Machine-learning estimates, not calculations

Formula  Functional  Remark  Ideal work of separation [J/m²]
SrCl2(110) [Fm-3m]/LaOCl(001) [P4/nmm]  surrogate r2SCAN+rVV10  -  0.29
TiW(110) [Fd-3m] [bcc (110)]/LaRh(111) [Cmcm]  surrogate r2SCAN+rVV10  -  3.13
InS(100) [Pnnm]/LaCrO3(100) [Pnma]  surrogate r2SCAN+rVV10  -  0.93
CuZn(110)/Ti-terminated Ti2AlN(0001)  surrogate r2SCAN+rVV10  this method has passed no lab check, and failed one on pairs that react  4.18
CoAl(110) [Pm-3m]/PtP2(110) [Pa-3]  surrogate r2SCAN+rVV10  this method failed a lab check: work of separation  3.17
Pm-3m ZrRu(100) on I4/m Nb5Se4(110)  surrogate r2SCAN+rVV10  -  2.68
Cu3Al(100) [Pmmn]/Mo2GaC(0001) [P6_3/mmc]  surrogate r2SCAN+rVV10  -  4.38
Tl(0001)/PbF2(111)  surrogate r2SCAN+rVV10  this method failed a lab check: a work of adhesion's change between two substrates  0.45
P4/nmm HfSiS(001) on Fm-3m CdF2(110)  surrogate r2SCAN+rVV10  this method failed a lab check: work of separation  0.78
Co2AlSi2(01-11) [P-3m1]/La2TiO5(001) [Pnma]  surrogate r2SCAN+rVV10  this method failed a lab check: work of separation  1.78
Au(111) [Fm-3m]/V2C(010) [Pbcn]  surrogate r2SCAN+rVV10  -  3.22
Fm-3m Co2FeSi(110) on Pnma NdScO3(100)  surrogate r2SCAN+rVV10  this method failed a lab check: work of separation  1.99
Ca(001) on Si-ended W5Si3(110) (W5Si3 structure)  surrogate r2SCAN+rVV10  this method has passed no lab check, and failed one on pairs that react  2.2
CuAu(001) [P4/mmm]/CsAu(110) [Pm-3m]  surrogate r2SCAN+rVV10  this method failed a lab check: work of separation  1.43
LaMg2(100) [Fd-3m]/CuAlTe2(001) [I-42d]  surrogate r2SCAN+rVV10  this method failed a lab check: work of separation  2.25
CuTe(001) [Pmmn]/LaRu2(110) [Fd-3m]  surrogate r2SCAN+rVV10  -  1.87
P4/nmm HfSiS(001) on C2/c NdB3O6(10-1)  surrogate r2SCAN+rVV10  this method failed a lab check: work of separation  0.44
R3m MoS2(0001) on R-3m Th3N4(0001)  surrogate r2SCAN+rVV10  -  0.56
PdCoO2(0001) [R-3m]/ScAl3(111) [Pm-3m]  surrogate r2SCAN+rVV10  -  5.69
SiO2(101) [I-42d]/RhF3(0001) [R-3c]  surrogate r2SCAN+rVV10  -  2.25
Ru(0001)/Bi2O3(−101)  surrogate r2SCAN+rVV10  this method failed a lab check: a work of adhesion's change between two substrates  1.4
NiSb(10-11) [P6_3/mmc]/TiTe2(0001) [P-3m1]  surrogate r2SCAN+rVV10  -  1.03
I4/mcm Mo5Si3(100) on Fd-3m YNi2(100)  surrogate r2SCAN+rVV10  -  4
Cu3Sn(001) [Pmmn]/Cd(10-10) [P6_3/mmc]  surrogate r2SCAN+rVV10  -  1.51